Estimates, from a fitted model

Columns: ML-estimated thermal conductivity [W m⁻¹ K⁻¹]; ML-estimated melting temperature T_m [kelvins]
Ba0.85Na0.15Sc2O4: 2.85 2200
GeBaSe2: 0.98 1300
Ba2IF3: 1.88 1300
Ba3Al2As4: 1.23 1600
Mn3Ge2Te6: 1.60 960
GdIn3Ru2O10: 2.98 1700
Cd0.6Mn0.4Te: 1.47 1200
Yb0.02Mg0.95Zn0.05SiN2O0.03: 15.9 2100